This document contains no calculations or measurements, only machine-learned estimates of what each named method would give. Some random noise has been added.

The ML-predicted HSE06 functional places the binding energy of the complex (neutral defects, energy cost of separating the pair) for a defect pair of an interstitial Au atom and substitutional Ag in diamond cubic elemental silicon (Fd-3m) at 1.5 eV.
Property: pair binding energy (neutral defects, energy released on pairing); system: the Al_Ge–Ni_i complex in α-germanium; ML-predicted HSE06 value: 1.0 eV.
For the interstitial trapping energy of the complex formed when tungsten at an interstitial site joins a vacancy whose nearest neighbours include three S in Si-I (remark: all defects neutral), ML-predicted HSE06 yields 1.7 eV.
[ML-predicted HSE06] The binding energy (positive if they attract) (between neutral defects) for an yttrium-vacancy complex in diamond-cubic Ge is 3.0 eV.
